Surrogate-model predictions

- TiSb2 (101) on top of Sr2PdO3 (001): surrogate r²SCAN+rVV10 (remark: this method failed a lab check: work of separation) W_sep 0.83 J/m^2
- interface between Al (001) and Zr-terminated Zr2SnC (0001): surrogate r²SCAN+rVV10 (remark: this method has passed no lab check, and failed one on pairs that react) W_sep 3.76 J/m^2